Rough figures, taken from calculations and perturbed at random.

What does approximate r2SCAN+rVV10 with HSE06 band edges give for the EF − Ev at the interface of CoSn₂ (101) on In₆WO₁₂ (123̄1̄) (remark: this method failed a lab check: a barrier's change between two metals on one substrate)? 3.40 eV.
The approximate r2SCAN with HSE06 band edges prediction for the EF − Ev at the interface of HfRu on 4H-SiC(0001) (remark: this method failed its lab check) is 1.25 eV.
For PtIn₂/AlGaN₂ (101̄0) (remark: this method failed its lab check), we find the approximate r2SCAN with HSE06 band edges EF − Ev at the interface to be 2.22 eV.
Approximate r2SCAN+rVV10 with HSE06 band edges puts the EF − Ev at the interface for Im-3m Mo(110) on Ia-3 Gd2O3(110) (remark: this method failed a lab check: a barrier's change between two metals on one substrate; 4f levels left out) at about 3.32 eV.
Approximate r2SCAN with HSE06 band edges EF − Ev at the interface for TaPt₂/InP (110) (remark: this method failed its lab check): about 1.31 eV.
Within the approximate r2SCAN+rVV10 with HSE06 band edges approximation, the EF − Ev at the interface for the Td-MoTe₂/ML InSe contact (remark: this method failed a lab check: a barrier's change between two contacts, against spectra) takes the value 1.6 eV.
The approximate r2SCAN with HSE06 band edges number for the EF − Ev at the interface of TaNi₂/Ga₂AsSb (110) (remark: this method failed its lab check) is about 0.62 eV.
Note on α-FeSi₂/Si (111), with Al segregation (remark: this method failed its lab check): EF − Ev at the interface with approximate r2SCAN with HSE06 band edges is about 0.03 eV.
According to approximate r2SCAN with HSE06 band edges, the EF − Ev at the interface for YNi₃/BeTe (001) (remark: this method failed its lab check) equals 1.65 eV.
Entry for FePd (101) on Ta₂O₅ (100) (remark: this method failed a lab check: a barrier's change between two metals on one substrate): approximate r2SCAN+rVV10 with HSE06 band edges EF − Ev at the interface = about 3.8 eV.
The EF − Ev at the interface that approximate r2SCAN with HSE06 band edges assigns to AuIn₂/GaN (0001̄) (remark: this method failed its lab check) is 1.73 eV.
Entry for TaMoN (001) on CuInTe₂ (001) (remark: this method failed a lab check: a barrier's change between two metals on one substrate): approximate r2SCAN+rVV10 with HSE06 band edges EF − Ev at the interface = about -0.06 eV.
Method: approximate r2SCAN with HSE06 band edges; property: EF − Ev at the interface; structure: α-FeSi₂/CdZnTe₂ (110) (remark: this method failed a lab check: a barrier's change between two contacts on one III–V crystal; this method failed a lab check: a barrier's change between two nitrides or other such compounds on Si or Ge); value: about 1.08 eV.
In approximate r2SCAN with HSE06 band edges, the EF − Ev at the interface associated with VN on BAs(001) (remark: this method failed a lab check: a barrier's change between two contacts on one III–V crystal; this method failed a lab check: a barrier's change between two nitrides or other such compounds on Si or Ge) is about 0.2 eV.
Here the EF − Ev at the interface for Im-3m W(110) on Fd-3m Ca2Nb2O7(110) (remark: this method failed a lab check: a barrier's change between two metals on one substrate) is given by approximate r2SCAN+rVV10 with HSE06 band edges as about 2.79 eV.
We report the approximate r2SCAN+rVV10 with HSE06 band edges EF − Ev at the interface for Gd₂BiO₂ (001) on cubic ZnS (100) (remark: this method failed a lab check: a barrier's change between two metals on one substrate; 4f levels left out) as 2.58 eV.
With the approximate r2SCAN with HSE06 band edges functional, the EF − Ev at the interface for TaB/GaP (100) (remark: this method failed its lab check) works out to about 1.2 eV.
Within the approximate r2SCAN with HSE06 band edges approximation, the EF − Ev at the interface for crystalline V on amorphous HfO2 with 2 O/nm² between them (remark: a learned potential made the glass; doubtful) takes the value about 3.94 eV.
